Estimated by a model fitted to DFT

Q: What does estimated HSE06 give for a nearest-neighbor pair of an extra, interstitial nickel atom and zirconium in place of one aluminum atom in wurtzite AlN (P63mc) (remark: shallow levels aren't counted)?
A: The energy of the 0/-1 transition above the valence band top is 5.01 eV.

Q: What does ML-estimated HSE06 give for the B_Ga-V_Ga complex in β-Ga2O3 (remark: shallow levels aren't counted)?
A: The +1/-1 ionization level above the VBM is 1.43 eV.

Q: What does estimated HSE06 give for the first-neighbour pair formed by one Zr atom in place of a host Y atom and substitutional Sn on the Y site in bixbyite Y2O3 (remark: shallow levels aren't counted)?
A: The (+2/0) level measured from the valence band maximum is 3.7 eV.

Task: estimate the surrogate HSE06 result for the V_O-Li_i pair in hexagonal La2O3 (remark: shallow levels aren't counted).
Answer: +1/-1 level relative to the VBM 4.75 eV

Task: estimate the surrogate HSE06 result for a vacancy of O next to interstitial Cu in polar orthorhombic HfO2 (remark: shallow levels aren't counted).
Answer: +3/+1 ionization level above the VBM 3.25 eV

Q: What does ML-estimated HSE06 give for F on O's site next to Re on Zn's site in InGaZnO4 (P2/m) (an ordered alloy) (remark: shallow levels aren't counted)?
A: The ε(+3/+2) above the valence band maximum is 2.21 eV.

Q: What does ML-predicted HSE06 give for the Al_Zr-As_Zr pair in Hf0.5Zr0.5O2 in hafnia's polar orthorhombic form, with Hf and Zr in alternate (001) planes (remark: shallow levels aren't counted)?
A: The -2/-4 charge-state transition energy above the VBM is 4.83 eV.

Task: estimate the ML-predicted HSE06 result for the nearest-neighbour pair of one O atom in place of a host N atom and the Cl interstitial in bulk hexagonal BN (remark: shallow levels aren't counted).
Answer: ε(+1/0) above the valence band maximum 1.47 eV